Approximate values from a learned model for known or invented materials (not simulated directly):

Calculations on VBMo2 in Pm-3n with ML-DFT-r2SCAN yield a shear modulus of 144 GPa.

Calculations on Zr₂Sb in I4/mmm, #139 with ML-PBEsol + spin-orbit coupling yield a bulk resistivity at room temperature of 40.6 uOhm cm.

With ML-DFT-r2SCAN, we obtain for non-crystalline Si₀.₈₃B₀.₁₇O₁.₄₄₁N₀.₃₁₆ (remark: a learned potential made the glass) a total dielectric constant (electronic + ionic) of 4.28.

Calculations on IrGe on a 3C-SiC(100) substrate with ML-DFT-r2SCAN yield an energy per unit interface area of 1.00 J/m2.